# Approximate values from a learned model for possibly hypothetical materials

1. Ba12Si6Ni3Ge2Au9 [P1, triclinic]: ML-r²SCAN volume-normalised absorption cross-section of a small spherical particle in water over 400–700 nm 20 μm²/μm³
2. Pt2RuCr [P4/mmm, tetragonal]: ML-r²SCAN volume-normalised absorption cross-section of a small spherical particle in water over 400–700 nm 8.9 μm²/μm³
3. IrNbMg4 [I422, tetragonal]: ML-r²SCAN volume-normalised absorption cross-section of a small spherical particle in water over 400–700 nm 16 μm²/μm³
4. V5Rh4P4 [I4/m]: ML-r²SCAN volume-normalised absorption cross-section of a small spherical particle in water over 400–700 nm 12 μm²/μm³
5. GaInTiAl [F-43m, cubic]: ML-r²SCAN volume-normalised absorption cross-section of a small spherical particle in water over 400–700 nm 10 μm²/μm³
6. Y6AgGa2 [Immm]: ML-r²SCAN volume-normalised absorption cross-section of a small spherical particle in water over 400–700 nm 24 μm²/μm³
7. AlRuBa [Pnma, orthorhombic]: ML-r²SCAN volume-normalised absorption cross-section of a small spherical particle in water over 400–700 nm 17 μm²/μm³
8. SnFeWNb [F-43m, cubic]: ML-r²SCAN volume-normalised absorption cross-section of a small spherical particle in water over 400–700 nm 8.5 μm²/μm³
9. Au24CoAl7Rb16 [Cmcm, orthorhombic]: ML-r²SCAN volume-normalised absorption cross-section of a small spherical particle in water over 400–700 nm 25 μm²/μm³
10. Au3LaCa2Sr3Ba3 [P-62m, hexagonal]: ML-r²SCAN volume-normalised absorption cross-section of a small spherical particle in water over 400–700 nm 54 μm²/μm³
11. MgAgAl2 [Cmcm]: ML-r²SCAN volume-normalised absorption cross-section of a small spherical particle in water over 400–700 nm 8.4 μm²/μm³
12. Ru6Sb2As [Amm2, orthorhombic]: ML-r²SCAN volume-normalised absorption cross-section of a small spherical particle in water over 400–700 nm 11 μm²/μm³
13. Sn4Cu3YBa2 [P-3m1, trigonal]: ML-r²SCAN volume-normalised absorption cross-section of a small spherical particle in water over 400–700 nm 18 μm²/μm³
14. Sn3Pd4NiCa2 [P-4m2, tetragonal]: ML-r²SCAN volume-normalised absorption cross-section of a small spherical particle in water over 400–700 nm 31 μm²/μm³
15. MgPt2Ba2 [Immm, orthorhombic]: ML-r²SCAN volume-normalised absorption cross-section of a small spherical particle in water over 400–700 nm 20 μm²/μm³
16. BiMn2Se [P-6m2, hexagonal]: ML-r²SCAN volume-normalised absorption cross-section of a small spherical particle in water over 400–700 nm 15 μm²/μm³
17. Sr3CuBi8Rh3 [P-1]: ML-r2SCAN+rVV10 volume-normalised absorption cross-section of a small spherical particle in water over 400–700 nm 20 μm²/μm³
18. Ga4NiPd2Ba [R-3m, rhombohedral]: ML-r²SCAN volume-normalised absorption cross-section of a small spherical particle in water over 400–700 nm 23 μm²/μm³
19. Sn4Ga2Zr3 [C2/m, monoclinic]: ML-r²SCAN volume-normalised absorption cross-section of a small spherical particle in water over 400–700 nm 10 μm²/μm³
20. Co5P3O [P63/mcm, hexagonal]: ML-r²SCAN volume-normalised absorption cross-section of a small spherical particle in water over 400–700 nm 15 μm²/μm³
21. Li2Y2Si3 [Amm2]: ML-r²SCAN volume-normalised absorption cross-section of a small spherical particle in water over 400–700 nm 13 μm²/μm³
22. Sr2Zn5Ga2Ru3Pt10 [P63mc]: ML-r²SCAN volume-normalised absorption cross-section of a small spherical particle in water over 400–700 nm 15 μm²/μm³
23. CaIr4Ge2 [P2/m]: ML-r²SCAN volume-normalised absorption cross-section of a small spherical particle in water over 400–700 nm 13 μm²/μm³
24. PdNi6Ti2 [C2/m, monoclinic]: ML-r²SCAN volume-normalised absorption cross-section of a small spherical particle in water over 400–700 nm 9 μm²/μm³